## CsZnAlF6 [Pnma, orthorhombic]
ML-r²SCAN results
static permittivity: 7.1

## Y2GaVO6 [P222]
ML-r2SCAN+U and HSE06 results
static permittivity: 17.5

## CaB2S4 [Cc, monoclinic]
ML-r2SCANh results
static permittivity: 10.0

## Cs2RbAlTl2P2S10 [P-1]
ML-r²SCAN results
static permittivity: 10.9

## CoGaCr4S8 [F-43m, cubic]
ML-r²SCAN results
static permittivity: 12.9

## Ca2SnGeTe4 [P2/m]
ML-r2SCAN and r2SCAN+rVV10 results
static permittivity: 66

## YCuS2 [P6_3/mmc, hexagonal]
ML-r²SCAN results
static permittivity: 11.6

## RbMn3SiO6F2 [C2/m, monoclinic]
ML-r2SCAN+U and HSE06 results
static permittivity: 8.4

## BiCdO2Br [P2_1/m, monoclinic]
ML-r2SCAN+D4 results
static permittivity: 15.7

## TiIrZnAl [F-43m, cubic]
ML-r²SCAN results
static permittivity: 51.3

## Bi2CoMnO6 [P-1, triclinic]
ML-r2SCAN+U and HSE06 results
static permittivity: 44.6

## Si11As4 [C2/m, monoclinic]
ML-r2SCAN+rVV10 results
static permittivity: 11.4

## BaFe4O4(AsO4)2 [R3m]
ML-r2SCAN+U and HSE06 results
static permittivity: 14.4

## Ho2CdO4 [C2/m, monoclinic]
ML-r²SCAN results
static permittivity: 15.9

## LiBiO3 [R-3, rhombohedral]
ML-r²SCAN results
static permittivity: 14.0

## Nd2V2O7 [P-1]
ML-r2SCAN+U and HSE06 results
static permittivity: 15.7